A fitted model's guesses for possibly hypothetical materials (not calculations)

* K<sub>3</sub>NiO<sub>2</sub>(210) surface (space group P4<sub>2</sub>/mnm): ML-r2SCAN meta-GGA ionization potential 1.6 eV
* La<sub>2</sub>Hf<sub>2</sub>O<sub>7</sub>(100) surface (space group C2/m): ML-r2SCAN meta-GGA ionization potential 5.5 eV
* In<sub>3</sub>Bi<sub>5</sub>O<sub>12</sub>(110) surface (space group I-43m): ML-r2SCAN meta-GGA ionization potential 5.7 eV
* NbReO<sub>6</sub>(201) surface (space group P2<sub>1</sub>/m): ML-r2SCAN+rVV10 ionization potential 8.5 eV